Estimates, from a fitted model

Columns: ML-estimated band gap energy [eV]; ML-estimated coefficient of thermal expansion [10⁻⁶/K]
ZnAg2GeSe4 | 1.61 6.5
MgScO3 | 5.34 9.5
RuS1.87Pt0.05 | 1.30 7.3
Sn0.8Ge0.2S2 (P-3m1, trigonal) | 2.41 11.3
GaV0.96P0.04O4 | 3.13 7.4
ErV2YO8 | 3.64 4.8
NaTmSe2 (Pnma, orthorhombic) | 3.13 17.4
Cu2CdInSe4 | 1.06 8.0
Pr2S0.02Te0.98O6 | 3.82 8.3
HSb(SO4)2 | 4.82 21.9
CsSeTe6Tl2 | 0.94 24.5
Tl4Hg3Bi2B8S20 | 1.98 15.9
Tl4SnSe3 | 0.35 21.1
Mn6SiB4O14 | 4.54 9.9
HgAs2S4 | 2.07 18.9
SnHg2Se0.04S3.96 | 1.80 12.2
Na2TiGa2Te4S2 | 1.07 19.0
Sr3As3ClO10 | 4.87 13.7
CeBS0.6Se2.4 | 1.94 12.1
Sc1.37Ga0.63O3 | 5.69 8.6
K2Cd2Te2.94Se0.06 | 2.03 24.2
Sb0.97As0.03S | 1.28 19.1
TiS0.24Se1.76 (P-3m1, trigonal) | 0.10 17.4
Ba4ZnSi2N6 | 2.48 12.2
CsTaWO5.24Se0.76 | 2.26 10.8
Al0.7In0.3N | 3.69 4.4
EuSnS2 | 1.29 15.0
Bi0.1Cu1.9O | 2.23 1.8
EuCuSbSe3 | 1.25 13.9
Cs2ReBr6 | 2.07 35.5
B0.7C0.3N0.67 | 5.38 2.7
Cu2ZnSn0.76Ge0.24Se4 | 1.06 9.4